Estimated by a model fitted to DFT

| Formula | Space group | System | Theory | Result |
|---|---|---|---|---|
| diamond-cubic Ge | Fd-3m | Te on Ge's site next to interstitial Ge | ML-estimated hybrid DFT (HSE06) | binding energy ($\mathrm{Te_{Ge}}$ (q = +2) + $\mathrm{Ge_{i}}$ (q = 0) + 2 e⁻ -> ($\mathrm{Te_{Ge}}$–$\mathrm{Ge_{i}}$) (q = 0), isolated defects minus complex) 0.57 eV |
| zincblende zinc sulfide | - | silver–fluorine defect pair ($\mathrm{Ag_{Zn}}$–$\mathrm{F_{S}}$) | ML-estimated hybrid DFT (HSE06) | binding energy (neutral pair from neutral constituents, isolated defects minus complex) 3.43 eV |
| m-zirconia | - | pair made of substitutional lanthanum on the zirconium site and a vanadium interstitial defect | ML-predicted hybrid DFT (HSE06) | binding energy ($\mathrm{La_{Zr}}$ (q = -1) + $\mathrm{vanadium_{i}}$ (q = -1) -> ($\mathrm{La_{Zr}}$–$\mathrm{vanadium_{i}}$) (q = -2), isolated defects minus complex) 0.18 eV |
| IGZO | P2/m | selenium–yttrium defect pair ($\mathrm{Se_{O}}$–$\mathrm{Y_{In}}$), alloy in an ordered configuration | ML-predicted hybrid DFT (HSE06) | binding energy ($\mathrm{Se_{O}}$ (q = +2) + $\mathrm{Y_{In}}$ (q = 0) -> ($\mathrm{Se_{O}}$–$\mathrm{Y_{In}}$) (q = +2), isolated defects minus complex) 0.15 eV |
| boron nitride | F-43m | magnesium–sodium defect pair ($\mathrm{Mg_{B}}$–$\mathrm{Na_{B}}$) | ML-predicted hybrid DFT (HSE06) | binding energy ($\mathrm{Mg_{B}}$ (q = 0) + $\mathrm{Na_{B}}$ (q = +1) -> ($\mathrm{Mg_{B}}$–$\mathrm{Na_{B}}$) (q = +1), isolated defects minus complex) 1.77 eV |
| m-hafnium oxide | - | titanium–hydrogen defect pair ($\mathrm{Ti_{Hf}}$–$\mathrm{H_{i}}$) | estimated hybrid DFT (HSE06) | binding energy ($\mathrm{Ti_{Hf}}$ (q = 0) + $\mathrm{H_{i}}$ (q = +1) -> ($\mathrm{Ti_{Hf}}$–$\mathrm{H_{i}}$) (q = +1), isolated defects minus complex) 0.2 eV |
| 4H-SiC | P63mc | Sb on C's site next to interstitial Li | ML-hybrid DFT (HSE06) | binding energy ($\mathrm{Sb_{C}}$ (q = +1) + $\mathrm{Li_{i}}$ (q = +1) -> ($\mathrm{Sb_{C}}$–$\mathrm{Li_{i}}$) (q = +2), isolated defects minus complex) -0.06 eV |
| theta-Al2O3 | C2/m | Ba on Al's site next to F on O's site | estimated hybrid DFT (HSE06) | binding energy ($\mathrm{Ba_{Al}}$ (q = -1) + $\mathrm{F_{O}}$ (q = +1) -> ($\mathrm{Ba_{Al}}$–$\mathrm{F_{O}}$) (q = 0), isolated defects minus complex) 1.49 eV |
| zincblende gallium arsenide | - | oxygen–oxygen defect pair ($\mathrm{O_{As}}$–$\mathrm{O_{As}}$) | estimated hybrid DFT (HSE06) | binding energy (Fermi energy at the valence band edge, isolated defects minus complex) 0.16 eV |
| zincblende Si$_{0.5}$Ge$_{0.5}$ | F-43m | magnesium–antimony defect pair ($\mathrm{Mg_{Ge}}$–$\mathrm{Sb_{Si}}$), alloy in an ordered configuration | ML-estimated hybrid DFT (HSE06) | binding energy ($\mathrm{Mg_{Ge}}$ (q = 0) + $\mathrm{Sb_{Si}}$ (q = +1) -> ($\mathrm{Mg_{Ge}}$–$\mathrm{Sb_{Si}}$) (q = +1), isolated defects minus complex) 0.74 eV |
| diamond cubic silicon | Fd-3m | pair made of a substitutional nickel dopant and a vanadium interstitial defect | ML-hybrid DFT (HSE06) | binding energy (Fermi energy at the valence band edge, isolated defects minus complex) 0.57 eV |
| antiferrodistortive strontium titanate | - | iron–lithium defect pair ($\mathrm{Fe_{Ti}}$–$\mathrm{Li_{i}}$) | surrogate hybrid DFT (HSE06) | binding energy (Fermi energy at the conduction band edge, isolated defects minus complex) 0.23 eV |
| zircon-type hafnium silicate | - | titanium–copper defect pair ($\mathrm{Ti_{Hf}}$–$\mathrm{Cu_{i}}$) | ML-hybrid DFT (HSE06) | binding energy (neutral pair from neutral constituents, isolated defects minus complex) 3.54 eV |
| wurtzite gallium nitride | P6$_{3}$mc | cadmium–molybdenum defect pair ($\mathrm{Cd_{Ga}}$–$\mathrm{Mo_{Ga}}$) | ML-hybrid DFT (HSE06) | binding energy (Fermi energy at the valence band edge, isolated defects minus complex) 0.95 eV |
| zincite (zinc oxide) | - | bromine–carbon defect pair ($\mathrm{Br_{O}}$–$\mathrm{C_{i}}$) | ML-estimated hybrid DFT (HSE06) | binding energy ($\mathrm{Br_{O}}$ (q = +1) + $\mathrm{C_{i}}$ (q = 0) -> ($\mathrm{Br_{O}}$–$\mathrm{C_{i}}$) (q = +1), isolated defects minus complex) -0.1 eV |
| romarchite (tin monoxide) | - | gallium–chlorine defect pair ($\mathrm{Ga_{Sn}}$–$\mathrm{Cl_{i}}$) | ML-predicted hybrid DFT (HSE06) | binding energy (Fermi energy at mid-gap, isolated defects minus complex) 0.75 eV |